{"compound": "Ta6RhIr", "space_group": "No. 200", "method": "ML-r2SCAN meta-GGA", "Im ε_inter at ħω = 3 eV": 19.4}